formula & symmetry & theory & ionic contribution to the dielectric constant \\
\hline
OsMn4Br2 & C2/m & ML-r2SCAN and r2SCAN+rVV10 & 3.97 \\
Fe6OF11 & Cm, #8 & ML-r2SCAN+U and HSE06 & 5.0 \\
Al-Ga compound Al6Ga5 & R-3c, #167 & ML-DFT (r2SCAN) & 10.3 \\
Al3Ni3GeP6S19 & C2, #5 & ML-r2SCAN and r2SCAN+rVV10 & 2.81 \\
KNO2 & Cm, #8 & ML-DFT (r2SCAN) & 2.57 \\
LiN (lithium nitride) & P2_1/c, #14 & ML-DFT (r2SCAN) & 5.3 \\
HfSnSe4 (hafnium tin selenide) & P2/c, #13 & ML-DFT (r2SCAN) & 11.7 \\
Ga2HgRh2S5 (gallium mercury rhodium sulfide) & P1, #1 & ML-r2SCAN and r2SCAN+rVV10 & 4.49 \\